Predictions of a model fitted to DFT for real and hypothetical materials (not simulated directly).

When Li2MnW2O8 (P-1, no. 2) is calculated with ML-r²SCAN+U, the mean electron effective mass is 7 m_e.
We ran ML-r2SCAN on Hf2Os4SnSi (P4/mmm, no. 123) and found that its mean electron effective mass is 0.6 m_e.
We ran ML-r2SCAN on LuInO3 (P63/mmc) and found that its mean electron effective mass is 0.3 m_e.
When CaGeAs2 (I-42d, no. 122) is calculated with ML-r²SCAN+rVV10, the mean electron effective mass is 0.5 m_e.
We ran ML-r²SCAN+rVV10 on C6H8BAsO9S (P-1, no. 2) and found that its mean electron effective mass is 7 m_e.
When Au2ZnF8 (P-3m1, no. 164) is calculated with ML-r²SCAN+U, the mean electron effective mass is 1.5 m_e.
When Pb2In3Cl7 (Cmc21, no. 36) is calculated with ML-r2SCAN, the mean electron effective mass is 1.0 m_e.
When AlHS (Pbca) is calculated with ML-r2SCAN, the mean electron effective mass is 0.7 m_e.
We ran ML-r2SCAN on AgGa(MoO4)2 (P-3, no. 147) and found that its mean electron effective mass is 4 m_e.
When Rb4BaPu3O12 (Im-3m, no. 229) is calculated with ML-r2SCAN, the mean electron effective mass is 3 m_e.
We ran ML-r2SCAN on PtMoO4 (C2/c, no. 15) and found that its mean electron effective mass is 2.3 m_e.
We ran ML-r2SCAN on Gd2CuO4 (Cmce) and found that its mean electron effective mass is 1.3 m_e.
When Sc2Cu2O5 (P42/m) is calculated with ML-r2SCAN, the mean electron effective mass is 5 m_e.
We ran ML-r²SCAN+U+rVV10 on MnV7Cd2I20 (P-3m1, no. 164) and found that its mean electron effective mass is 1.6 m_e.
We ran ML-r²SCAN+rVV10 on Hg3ZrO2Cl6 (Pmmn, no. 59) and found that its mean electron effective mass is 0.5 m_e.
When BeCdI4 (R-3m, no. 166) is calculated with ML-r²SCAN+rVV10, the mean electron effective mass is 0.7 m_e.
We ran ML-r2SCAN on CuInGeS4 (I-4, no. 82) and found that its mean electron effective mass is 0.25 m_e.
When O12H12BCoN8Pb (P-1, no. 2) is calculated with ML-r²SCAN+rVV10, the mean electron effective mass is 17 m_e.
When La6GdHO11 (C2) is calculated with ML-r2SCAN, the mean electron effective mass is 1.3 m_e.
When WS4 (C2/c, no. 15) is calculated with ML-r²SCAN+rVV10, the mean electron effective mass is 0.9 m_e.
We ran ML-r²SCAN+rVV10 on RbMg4Sb2As (P21, no. 4) and found that its mean electron effective mass is 0.3 m_e.
We ran ML-r²SCAN+rVV10 on Y3Ag3Sb4 (I-43d, no. 220) and found that its mean electron effective mass is 0.3 m_e.
When VAcCr2O8 (I-4m2, no. 119) is calculated with ML-r²SCAN+U, the mean electron effective mass is 5 m_e.
When Pb4Ti3VO12 (I4mm, no. 107) is calculated with ML-r2SCAN, the mean electron effective mass is 2.6 m_e.